Rough figures, taken from calculations and perturbed at random

{"formula": "silicon", "case": "one Zn atom in place of a host Si atom and C at a site normally held by Si side by side", "xc": "approximate HSE06", "binding energy (positive if they attract) (C_Si(0) + Zn_Si(-1) → C_Si–Zn_Si(-1)) [eV]": 0.89}
{"formula": "wurtzite GaN", "case": "Mg-on-Ga substitution directly beside a vacancy on the Ga sublattice", "xc": "approximate HSE06", "remark": "Mg_Ga–v_Ga can rearrange into a lower defect", "binding energy evaluated at mid-gap [eV]": -0.34}
{"formula": "wurtzite AlN", "case": "nearest-neighbor pair of an extra, interstitial N atom and Ge replacing an Al atom", "xc": "approximate HSE06", "neutral complex dissociation energy [eV]": 3.26}
{"formula": "alpha-quartz GeO2", "sg": "P3121", "case": "Y on the Ge site beside Si in place of one Ge atom", "xc": "approximate HSE06", "remark": "Si_Ge–Y_Ge can rearrange into a lower defect; Y_Ge can rearrange into a lower defect", "binding energy (positive if they attract) (Si_Ge(0) + Y_Ge(-1) → Si_Ge–Y_Ge(-1)) [eV]": 0}
{"formula": "beta-Ga2O3", "sg": "C2/m", "case": "Cl on O's site next to Fe on Ga's site", "xc": "approximate HSE06", "binding energy (positive if they attract) (Fermi level at mid-gap) [eV]": 0.15}
{"formula": "diamond", "case": "P on the C site beside an Al atom occupying a C site", "xc": "approximate HSE06", "complex binding energy, Al_C(-1) + P_C(0) + e⁻ → Al_C–P_C(-2) [eV]": -1.32}
{"formula": "4H-SiC", "sg": "P63mc", "case": "one Mg atom in place of a host Si atom and the Mg_Si substitutional defect on neighbouring sites", "xc": "approximate HSE06", "remark": "Mg_Si–Mg_Si can rearrange into a lower defect", "equilibrium binding energy at mid-gap [eV]": -0.81}
{"formula": "baddeleyite-type HfO2", "case": "first-neighbour pair formed by substitutional Zr on the Hf site and the Sr-on-Hf substitution", "xc": "approximate HSE06", "remark": "the host may rearrange around Sr_Hf–Zr_Hf(+2); the host may rearrange around Sr_Hf(+2)", "binding energy with the Fermi level at the host's own trapped hole's level [eV]": -1.19}
{"formula": "HfZrO4", "sg": "Pc", "case": "interstitial H next to interstitial O, an ordered alloy", "xc": "approximate HSE06", "+1/-1 level relative to the VBM [eV]": 1.42}
{"formula": "α-Al2O3", "case": "C replacing an O atom next to a H interstitial", "xc": "approximate HSE06", "remark": "the host may rearrange around C_O–H_i(-3)", "binding energy (positive if they attract) (C_O(-2) + H_i(-1) → C_O–H_i(-3)) [eV]": -0.49}
{"formula": "monoclinic ZrO2", "sg": "P21/c", "case": "nearest-neighbor pair of La on the Zr site and C on the O site", "xc": "approximate HSE06", "binding energy associated with C_O(-2) + La_Zr(-1) → C_O–La_Zr(-3) [eV]": -0.9}
{"formula": "rhombohedral LaAlO3", "case": "N on O's site next to Sr on La's site", "xc": "approximate HSE06", "defect-pair binding energy for N_O(+3) + Sr_La(-1) → N_O–Sr_La(+2) [eV]": 0.69}